{"compound": "monoclinic Ba3Sn2P4", "space_group": "C2/c", "method": "ML-r²SCAN+rVV10 and r²SCAN", "hole polaron binding energy [meV]": 31}
{"compound": "triclinic Ca4TiN4", "space_group": "P-1", "method": "ML-r2SCAN", "hole polaron binding energy [meV]": 164}
{"compound": "triclinic K2Au2SnS4", "space_group": "P-1", "method": "ML-r²SCAN+rVV10 and r²SCAN", "hole polaron binding energy [meV]": 60}
{"compound": "rhombohedral Sr2LiZr7GaO18", "space_group": "R-3", "method": "ML-r2SCAN", "hole polaron binding energy [meV]": 397}
{"compound": "tetragonal Mn2GeSe4", "space_group": "I-4", "method": "ML-r²SCAN+rVV10 and r²SCAN", "hole polaron binding energy [meV]": 23.8}
{"compound": "tetragonal AgSiNH2S2", "space_group": "I-42d", "method": "ML-r2SCAN", "hole polaron binding energy [meV]": 93}
{"compound": "hexagonal sodium nitride", "space_group": "P6_3/mmc", "method": "ML-r2SCAN", "hole polaron binding energy [meV]": 145}
{"compound": "Na2Sr3Dy2TeS6", "space_group": "P-1", "method": "ML-r²SCAN+rVV10 and r²SCAN", "hole polaron binding energy [meV]": 80}
{"compound": "GeC2S6", "space_group": "R3", "method": "ML-r²SCAN+rVV10 and r²SCAN", "hole polaron binding energy [meV]": 49}
{"compound": "rhombohedral Ba24Sr7MnO32", "space_group": "R3m", "method": "ML-r2SCAN", "hole polaron binding energy [meV]": 280}
{"compound": "hexagonal sodium phosphide", "space_group": "P6_3/mmc", "method": "ML-r2SCAN", "hole polaron binding energy [meV]": 71}
{"compound": "orthorhombic Ba3La2SbO8", "space_group": "Ima2", "method": "ML-r2SCAN", "hole polaron binding energy [meV]": 241}
{"compound": "Li2BeZnAs2", "space_group": "I-42d", "method": "ML-r2SCAN", "hole polaron binding energy [meV]": 20.4}
{"compound": "tetragonal Ba5OSe4", "space_group": "I4", "method": "ML-r²SCAN+rVV10 and r²SCAN", "hole polaron binding energy [meV]": 97}
{"compound": "cubic ordered Hg0.125Zn0.875Se", "space_group": "F-43m", "method": "ML-r2SCAN", "hole polaron binding energy [meV]": 26.3}
{"compound": "rhombohedral Sc2AlCrS6", "space_group": "R3", "method": "ML-r2SCAN", "hole polaron binding energy [meV]": 56}